crystal & space group & method & result \\
\hline
cubic Ge(110) covered by orthorhombic AlGaN$_2$(100) [wurtzite (11-20)], coincidence cell 4 & - & ML-r2SCAN+rVV10 with HSE06 band edges & conduction offset (film less substrate) 1.2 eV \\
Pt$_8$Al & I4/mmm & ML-DFT (r2SCAN) & interband ε2 (5 eV) 5.4 \\
NbNi$_4$Al$_3$ & R$\bar{3}$m & ML-DFT (r2SCAN) & bulk over shear modulus 2.9 \\
Te13H18P2O5 & P21 & ML-r2SCAN+rVV10 shifted to the HSE06 gap & efficiency of an ideal solar cell 0.5 μm thick by direct absorption 24 % \\